Surrogate-model predictions

orthorhombic MoGe2(101) deposited on trigonal MgBr2(0001) was studied in ML-r2SCAN+rVV10 (remark: this method failed a lab check: work of separation), where its interface separation energy equals 0.39 J m⁻².